rhombohedral TiSn15S32 (titanium tin sulfide) in R-3m, H in an interstitial position (H(i)), at the allowed chemical potentials that minimize its formation energy; ML-r2SCAN+rVV10 with HSE06 band edges (remark: further charges may be stable); defect formation energy E^f for a mid-gap Fermi level 0.35 eV
tetragonal ZnAl2GeSb4 in I-4, Zn self-interstitial (Zn(i)), at the allowed chemical potentials that minimize its formation energy; ML-r2SCAN+rVV10 with HSE06 band edges (remark: further charges may be stable); defect formation energy E^f for a mid-gap Fermi level 1.85 eV
orthorhombic BaAgP3O9 in P2_12_12_1, substitutional Sr impurity at the Ag site (Sr(Ag)), at the allowed chemical potentials that minimize its formation energy; ML-r2SCAN with HSE06 band edges (remark: further charges may be stable); defect formation energy E^f for a mid-gap Fermi level 1.77 eV
monoclinic Li2MgGeTe2S2 in C2, vacancy on the Ge sublattice (V(Ge)), at the allowed chemical potentials that minimize its formation energy; ML-r2SCAN+rVV10 with HSE06 band edges (remark: further charges may be stable); defect formation energy E^f for a mid-gap Fermi level 2.46 eV
orthorhombic molybdenum(VI) sulfide in Pna2_1, substitutional P impurity at the S site (P(S)), at the allowed chemical potentials that minimize its formation energy; ML-r2SCAN with HSE06 band edges (remark: further charges may be stable); defect formation energy E^f for a mid-gap Fermi level 1.18 eV
hexagonal yttrium(III) fluoride in P6_3/m, H in an interstitial position (H(i)), at the allowed chemical potentials that minimize its formation energy; ML-r2SCAN with HSE06 band edges (remark: further charges may be stable); defect formation energy E^f for a mid-gap Fermi level 1.78 eV
triclinic arsenic in P-1, As self-interstitial (As(i)), at the allowed chemical potentials that minimize its formation energy; ML-r2SCAN+rVV10 with HSE06 band edges (remark: further charges may be stable); defect formation energy E^f for a mid-gap Fermi level 1.42 eV
tetragonal ordered ZnSe0.5S0.5 in P-4m2, substitutional Bi impurity at the Se site (Bi(Se)), at the allowed chemical potentials that minimize its formation energy; ML-r2SCAN with HSE06 band edges (remark: further charges may be stable); defect formation energy E^f for a mid-gap Fermi level 1.75 eV
As2Te2S in R-3m, Sb on Te's site; an ML model of the study of a defect (r2SCAN+rVV10, against HSE06's band edges) (remark: further charges may be stable); E_f(defect) at E_F = (E_V + E_C)/2 for the most favorable chemical potentials 0.51 eV
DyPtSb in F-43m, As on Sb's site, in the growth that favours it most; ML-r2SCAN with HSE06 band edges (remark: further charges may be stable); defect formation energy E^f for a mid-gap Fermi level 0.37 eV
tetragonal ordered In0.5Ga0.5As in I-42d, substitutional Ni impurity at the In site (Ni(In)), at the allowed chemical potentials that minimize its formation energy; ML-r2SCAN+rVV10 with HSE06 band edges (remark: further charges may be stable); defect formation energy E^f for a mid-gap Fermi level 1.49 eV
tetragonal GaSeI in I4_1/a, substitutional N impurity at the Ga site (N(Ga)); an ML model of the study of a defect (r2SCAN+rVV10, against HSE06's band edges, with one trapped carrier's self-interaction removed) (remark: further charges may be stable); E_f(defect) at E_F = (E_V + E_C)/2 for the most favorable chemical potentials 3.36 eV
orthorhombic Ag3VSe3S in Cmce, substitutional F impurity at the Se site (F(Se)), at the allowed chemical potentials that minimize its formation energy; ML-r2SCAN+rVV10 with HSE06 band edges (remark: further charges may be stable); defect formation energy E^f for a mid-gap Fermi level 1.56 eV
erbium aluminum garnet (Er3Al5O12), substitutional Zr impurity at the Er site (Zr(Er)), at the allowed chemical potentials that minimize its formation energy; ML-r2SCAN with HSE06 band edges (remark: further charges may be stable); defect formation energy E^f for a mid-gap Fermi level -0.89 eV
AcCdPO in R-3m, interstitial H, in the growth that favours it most; ML-r2SCAN with HSE06 band edges (remark: further charges may be stable); defect formation energy E^f for a mid-gap Fermi level 1.10 eV
Cd4Te3O in Pmm2, Co on Cd's site, in the growth that favours it most; ML-r2SCAN+rVV10 with HSE06 band edges (remark: further charges may be stable); defect formation energy E^f for a mid-gap Fermi level 0.84 eV
rhombohedral magnesium carbodiimide in R-3m, substitutional Li impurity at the Mg site (Li(Mg)), at the allowed chemical potentials that minimize its formation energy; ML-r2SCAN with HSE06 band edges (remark: further charges may be stable); defect formation energy E^f for a mid-gap Fermi level 0.84 eV
orthorhombic CaHo2S4 (calcium holmium sulfide) in Pnma, Ca self-interstitial (Ca(i)), at the allowed chemical potentials that minimize its formation energy; ML-r2SCAN+rVV10 with HSE06 band edges (remark: further charges may be stable); defect formation energy E^f for a mid-gap Fermi level 1.29 eV
trigonal potassium germanium fluoride, Rh in an interstitial position (Rh(i)), at the allowed chemical potentials that minimize its formation energy; ML-r2SCAN with HSE06 band edges (remark: further charges may be stable); defect formation energy E^f for a mid-gap Fermi level 3.15 eV
TeO2 in P41212, Co on O's site, in the growth that favours it most; ML-r2SCAN with HSE06 band edges (remark: further charges may be stable); defect formation energy E^f for a mid-gap Fermi level 2.64 eV
rhombohedral Mg2P2Se6 in R-3, substitutional Sb impurity at the Se site (Sb(Se)), at the allowed chemical potentials that minimize its formation energy; ML-r2SCAN+rVV10 with HSE06 band edges (remark: further charges may be stable); defect formation energy E^f for a mid-gap Fermi level 1.99 eV
tetragonal Ba2ZrO4 (barium zirconium oxide) in I4/mmm, substitutional Mn impurity at the Zr site (Mn(Zr)); an ML model of the study of a defect (r2SCAN, against HSE06's band edges, with one trapped carrier's self-interaction removed) (remark: further charges may be stable); E_f(defect) at E_F = (E_V + E_C)/2 for the most favorable chemical potentials 0.51 eV
orthorhombic ordered Mg0.75Zn0.25Se in Pmn2_1, antisite Mg on the Se sublattice (Mg(Se)); an ML model of the study of a defect (r2SCAN+rVV10, against HSE06's band edges) (remark: further charges may be stable); E_f(defect) at E_F = (E_V + E_C)/2 for the most favorable chemical potentials 3.29 eV
monoclinic lutetium orthoniobate in C2/c, Ca in an interstitial position (Ca(i)); an ML model of the study of a defect (r2SCAN, against HSE06's band edges) (remark: further charges may be stable); E_f(defect) at E_F = (E_V + E_C)/2 for the most favorable chemical potentials 2.16 eV
monoclinic HgBe7Te8 (mercury beryllium telluride) in Cm, H in an interstitial position (H(i)); an ML model of the study of a defect (r2SCAN+rVV10, against HSE06's band edges) (remark: further charges may be stable); E_f(defect) at E_F = (E_V + E_C)/2 for the most favorable chemical potentials 1.50 eV
monoclinic ordered Mg0.8Zn0.2O in C2/m, H in an interstitial position (H(i)), at the allowed chemical potentials that minimize its formation energy; ML-r2SCAN with HSE06 band edges (remark: further charges may be stable); defect formation energy E^f for a mid-gap Fermi level 2.00 eV
monoclinic Ti7TeO16 in Cm, vacancy on the Te sublattice (V(Te)), at the allowed chemical potentials that minimize its formation energy; ML-r2SCAN with HSE06 band edges (remark: further charges may be stable); defect formation energy E^f for a mid-gap Fermi level 2.29 eV
Rb2Ag2ThS4 in C2/m, Er on Ag's site, in the growth that favours it most; ML-r2SCAN+rVV10 with HSE06 band edges (remark: further charges may be stable); defect formation energy E^f for a mid-gap Fermi level 2.44 eV
monoclinic diarsenic triselenide in P2_1/c, substitutional N impurity at the As site (N(As)); an ML model of the study of a defect (r2SCAN+rVV10, against HSE06's band edges) (remark: further charges may be stable); E_f(defect) at E_F = (E_V + E_C)/2 for the most favorable chemical potentials 2.28 eV
CoP2 in P21/c, Sn on P's site, in the growth that favours it most; ML-r2SCAN with HSE06 band edges (remark: further charges may be stable); defect formation energy E^f for a mid-gap Fermi level 1.57 eV
monoclinic ordered In1.75Al0.25O3 in C2/c, vacancy on the O sublattice (V(O)), at the allowed chemical potentials that minimize its formation energy; ML-r2SCAN with HSE06 band edges (remark: further charges may be stable); defect formation energy E^f for a mid-gap Fermi level -1.27 eV
orthorhombic K2AuP (potassium gold phosphide) in Cmcm, substitutional Si impurity at the P site (Si(P)), at the allowed chemical potentials that minimize its formation energy; ML-r2SCAN+rVV10 with HSE06 band edges (remark: further charges may be stable); defect formation energy E^f for a mid-gap Fermi level 0.97 eV